A fitted model's guesses (not simulated directly).

ML-r2SCAN+U run on Y7Mn8ScTe8O48 (space group P-1) finished: mh* = 10 m_e
ML-r2SCAN run on Nd2TeAs2O10 (space group I41/amd) finished: static εr = 12
ML-r2SCAN+rVV10 run on Ge3MnTe4 (space group P-4m2), neutral point defect V_Te, in the tellurium-rich limit finished: defect formation energy = 2.0 eV
ML-r2SCAN run on Mn6GaSnC2 (space group P4mm) finished: modulus of rigidity = 66 GPa
ML-r2SCAN+rVV10 run on ordered PBr1.25Cl3.75 (space group P4/nmm), (100) surface plane finished: ionization potential = 6.9 eV
ML-r2SCAN+D3 run on amorphous As64Sb15Te21 (remark: a learned potential made the glass) finished: formation energy per atom = 0.1 eV atom⁻¹
ML-r2SCAN run on Ti4P3/SiGe(110) metal-semiconductor junction finished: interfacial energy per unit area (γ_int) = 1.2 J/m²
ML-HSE06 run on KSb (space group P212121) finished: electronic contribution to the dielectric constant = 7.3
ML-r2SCAN+rVV10 run on MgCu2-type NdPt2(110) with a cubic TiIr3(100) overlayer (remark: this method failed a lab check) finished: work of separation (WoS) = 4.3 J/m²
ML-r2SCAN+rVV10 run on Os(0001) on Si2N2O(010) (sinoite structure) (remark: this method failed a lab check) finished: interfacial cleavage energy = 2.4 J/m²
ML-r2SCAN+rVV10 with HSE06 band edges run on Al5BiP4 (space group I-4), point defect Zr_Bi (remark: further charges may be stable) finished: (+1/0) thermodynamic transition level above the valence band edge = 0.7 eV
ML-r2SCAN run on Li3La4Ag9As6P2 (space group P-1) finished: CBM effective mass = 0.4 m_e
ML-r2SCAN run on SiO2/Bi3Cu interface (remark: a learned potential made the glass) finished: unrelaxed work of separation = 0.0 J/m²
ML-HSE06 run on BaCa2Y6O12 (space group P-6) finished: electronic contribution to the dielectric constant = 3.7
ML-r2SCAN+rVV10 with HSE06 band edges run on γ-Mg2GeO4(110) on top of cubic Rb2SnCl6(110), lattice match 2 finished: valence band step from Rb2SnCl6 to Mg2GeO4 = 0.3 eV
ML-HSE06 + SOC run on MgS0.5625Se0.4375/GaAs0.75P0.25 on AlP0.8125Sb0.1875(001) (remark: this method failed a lab check) finished: conduction band step from MgS0.5625Se0.4375 to GaAs0.75P0.25 = -0.2 eV
ML-r2SCAN with HSE06 band edges run on Hf3Rh5/β-Ga2O3(001) metal-semiconductor junction (remark: this method failed a lab check) finished: electron injection barrier = 0.1 eV
ML-r2SCAN+rVV10 run on AgInSiTe4 (space group I-4) finished: average lattice thermal conductivity κL at 300 K without isotope scattering (Boltzmann transport equation, r2SCAN) = 2.2 W/m-K
ML-r2SCAN run on Sr4Cu2Al3 (space group C2/m) finished: predicted energy gap = 0.0 eV
ML-HSE06 run on CsNbB2O6 (space group Pmn21), point defect Cr_Nb (remark: further charges may be stable) finished: (+1/0) thermodynamic transition level above the valence band edge = 1.3 eV
ML-r2SCAN+rVV10, quasi-harmonic to first order run on Cu2C2 (space group Immm) finished: direction-averaged linear expansion coefficient αL(300 K) computed with the r2SCAN functional = 12 ppm/K
ML-r2SCAN with HSE06 band edges run on Pt2Si on Ge(001) (remark: this method failed a lab check) finished: electron injection barrier = 0.7 eV
ML-DD-RSH-CAM run on LuO₄Sb (space group C2/c, #15), antisite Sb on the Lu sublattice (remark: further charges may be stable) finished: (0/−1) thermodynamic transition level above the valence band edge = 5.4 eV
ML-r2SCAN run on BaAcO2 (space group I4mm) finished: predicted energy gap = 0.0 eV